Predictions of a model fitted to DFT:

[ML-HSE06 + spin-orbit coupling] ZnTe/Hg0.1875Zn0.5625Cd0.125Mg0.125Se on In0.432Ga0.568As(110): predicted energy gap of ZnTe = 1.66 eV
[ML-r²SCAN shifted to the HSE06 gap] cadmium rhodium selenide CdRh2Se4 (No. 227): real refractive index (589 nm) = 4.64